Within ML-r²SCAN, a dilute solid solution of manganese in Ru (ruthenium) (P6<sub>3</sub>/mmc) is found to have a solution enthalpy referenced to the pure solute element of 0.14 eV. A dilute solid solution of cobalt in body-centered tetragonal indium was studied in ML-r²SCAN, where its solution enthalpy referenced to the pure solute element equals 1.48 eV.